Learned estimates of DFT results for real and hypothetical materials:

We ran ML-r2SCAN+rVV10 with HSE06 band edges on P63/mmc Mg(0001)/Cmc21 Y3GaO6(110) (remark: this method failed a lab check) and found that its n-type SBH is 1.26 eV.

When Fm-3m Al(111)/Pnma LaYO3(100) is calculated with ML-r2SCAN+rVV10 with HSE06 band edges (remark: this method failed a lab check), the n-type SBH is 2.14 eV.

We ran ML-r2SCAN+rVV10 with HSE06 band edges on I41md NbAs(001)/R-3m NaLuS2(0001) (remark: this method failed a lab check) and found that its n-type SBH is 0.86 eV.

We ran ML-r2SCAN+rVV10 with HSE06 band edges on P63/mmc Ti(0001) on I4/mcm Ba3TiS5(001) (remark: this method failed a lab check) and found that its n-type SBH is 0.23 eV.

When C2/m TiO(20-1)/Fm-3m Na2Te(110), coincidence cell 2 is calculated with ML-r2SCAN+rVV10 with HSE06 band edges (remark: this method failed a lab check), the n-type SBH is 0.34 eV.

When Pmmn TaNi3(010)/Cmc21 BaMgF4(010) is calculated with ML-r2SCAN+rVV10 with HSE06 band edges (remark: this method failed a lab check), the n-type SBH is 2.30 eV.

We ran ML-r2SCAN+rVV10 with HSE06 band edges on P21/m MoTe2(001)/Fm-3m Rb2S(111) (remark: this method failed a lab check) and found that its n-type SBH is 2.44 eV.

We ran ML-r2SCAN+rVV10 with HSE06 band edges on P-3m1 ZrTe2(0001) on R-3m Bi2Te3(0001) (remark: this method failed a lab check) and found that its n-type SBH is -0.21 eV.